Task: estimate the ML-HSE06 + SOC result for a Ge1−xSnx (x = 0.125)/Si1−xGex (x = 0.46875) heterostructure on Ge(001) (remark: this method failed a lab check).
Answer: hole barrier from the first layer into the second 0.56 eV